Estimates from a network trained on simulations for materials that may not exist (not first-principles results):

Task: estimate the ML-DFT-r2SCAN result for C5GeNi13Sc4Sn in P-1, #2.
Answer: formation energy -0.34 eV/atom

Q: What does ML-DFT-r2SCAN give for the (01-14) surface of Co4Pt7Cu in P-3m1?
A: The work function φ is 5.24 eV.

Q: What does ML-DFT-PBEsol give for CaMgF3 in Pm-3m?
A: The resistivity ρ at 300 K is 25.9 μΩ-cm.

Q: What does ML-DFT-r2SCAN give for the (111) surface of Li2Co2Si3 in Cmcm?
A: The work function φ is 3.55 eV.